Ho(BO2)3 has an ML-estimated modulus of rigidity of 80 gigapascals at room temperature.
Recall that the ML-estimated shear modulus G of AgAl2AsTe2 is 18.5 GPa.